Estimates for ideal, clean interfaces

Calculations on Pm-3m ZrRh3(100) on Pa-3 RuSe2(100) with surrogate r²SCAN+rVV10 (remark: this method failed a lab check: work of separation) yield a work of separation of 2.6 J/m².

Calculations on Cu(100) on a BaZrN₂(001) substrate with surrogate r²SCAN+rVV10 (remark: this method failed a lab check: work of separation) yield a work of separation of 1 J/m².

Calculations on Os(0001) in contact with C(001) (diamond type) with surrogate r²SCAN+rVV10 (remark: this method failed its lab check) yield a work of separation of 5 J/m².

Calculations on YB₂(112̄0) on a WC(101̄0) substrate with surrogate r²SCAN+rVV10 yield a work of separation of 3.8 J/m².

Calculations on WN(0001) on a TaP(101) substrate with surrogate r²SCAN+rVV10 yield a work of separation of 5.1 J/m².

With surrogate r²SCAN+rVV10, we obtain for P-421c Pd4Se(110) on Pm-3m PdCu3(111) a work of separation of 3.2 J/m².

With surrogate r²SCAN+rVV10, we obtain for Ga(010) in contact with wurtzite-type GaN(112̄0) (remark: this method failed its lab check) a work of separation of 1.6 J/m².

With surrogate r²SCAN+rVV10, we obtain for TiAl₃(112) on a NdZn(100) substrate a work of separation of 2.6 J/m².

With surrogate r²SCAN+rVV10, we obtain for Hf₂Ge(101) on a SrGa₄(103) substrate a work of separation of 2.2 J/m².

With surrogate r²SCAN+rVV10, we obtain for InP(110) on a K₂Te(111) substrate a work of separation of 0.2 J/m².

Calculations on P63/mmc PdTe(10-10) on Fm-3m CaS(100) with surrogate r²SCAN+rVV10 (remark: this method failed a lab check: work of separation) yield a work of separation of 0.4 J/m².

Calculations on YGa₂(101̄1) on a Xe(100) substrate with surrogate r²SCAN+rVV10 (remark: this method failed a lab check: work of separation) yield a work of separation of 0.2 J/m².

Calculations on Pm-3m LuMg(110) on I4/mmm In(001) with surrogate r²SCAN+rVV10 yield a work of separation of 2 J/m².

With surrogate r²SCAN+rVV10, we obtain for Fe₃O₄(100) on a PtAs₂(100) substrate (remark: this method failed a lab check: work of separation) a work of separation of 1.8 J/m².

Calculations on tetragonal GeO₂(110) on a BaTiF₆(112̄0) substrate with surrogate r²SCAN+rVV10 yield a work of separation of 1 J/m².

Calculations on I4/mmm Pt2Si(112) on P6/mmm TiB2(0001) with surrogate r²SCAN+rVV10 yield a work of separation of 5 J/m².

With surrogate r²SCAN+rVV10, we obtain for Zr₂Si(001) on an AuSn₄(010) substrate a work of separation of 3 J/m².

With surrogate r²SCAN+rVV10, we obtain for Fm-3m HgPo(100) on Fm-3m ScSe(100) a work of separation of 1.2 J/m².

Calculations on Pm-3m CsCl(110) on Pm-3m SrZrO3(110) with surrogate r²SCAN+rVV10 yield a work of separation of 0.8 J/m².

Calculations on Y(0001) in contact with rock salt-type KCl(110) with surrogate r²SCAN+rVV10 (remark: this method failed a lab check: a work of adhesion's change between two substrates) yield a work of separation of 0.7 J/m².

With surrogate r²SCAN+rVV10, we obtain for P4/nmm InBi(001) on Im-3m W(110) a work of separation of 2.3 J/m².

With surrogate r²SCAN+rVV10, we obtain for P-3m1 ZrSe2(0001) on Fm-3m Rb2Te(111) a work of separation of 0.3 J/m².

Calculations on Pt(100) on a TiTe₂(0001) substrate with surrogate r²SCAN+rVV10 yield a work of separation of 1.8 J/m².

With surrogate r²SCAN+rVV10, we obtain for Ir(001) on NaTaO3(010) (orthorhombic perovskite structure) (remark: this method failed a lab check: a work of adhesion's change between two substrates) a work of separation of 1 J/m².

Calculations on Bi(0001) in contact with Ta-terminated ε-Fe2N-type Ta₂N(101̄1) with surrogate r²SCAN+rVV10 (remark: this method has passed no lab check, and failed one on pairs that react) yield a work of separation of 2.6 J/m².

Calculations on Pd₃S(001) on a MnIr(101) substrate with surrogate r²SCAN+rVV10 yield a work of separation of 3.1 J/m².

Calculations on Ta(110) on SiO2(100) (rutile structure) with surrogate r²SCAN+rVV10 (remark: this method failed a lab check: a work of adhesion's change between two substrates) yield a work of separation of 1.4 J/m².

With surrogate r²SCAN+rVV10, we obtain for Pd(100) on a NiSb(0001) substrate a work of separation of 3.6 J/m².

With surrogate r²SCAN+rVV10, we obtain for Pm-3m TmIn3(110) on P3221 CaIr2P2(10-10) (remark: this method failed a lab check: work of separation) a work of separation of 2.2 J/m².

With surrogate r²SCAN+rVV10, we obtain for Zn(0001) in contact with delafossite-type PtCoO₂(011̄2) (remark: this method has passed no lab check, and failed one on pairs that react) a work of separation of 1.5 J/m².

Calculations on ZrTe(112̄0) on a SrMg(110) substrate with surrogate r²SCAN+rVV10 yield a work of separation of 1.2 J/m².

With surrogate r²SCAN+rVV10, we obtain for Pm-3n W(110) on P-62m TaN(10-11) a work of separation of 4.4 J/m².